At the ML-r2SCAN+rVV10 with HSE06 band edges level, Fm-3m K2S(110) on F-43m AlP(110) shows a valence band discontinuity ΔEv (positive if higher in the film) of -1.17 eV.
At the ML-r²SCAN level, AuSm₂Ge₂ (space group C2/m) shows a G-modulus of 49 GPa.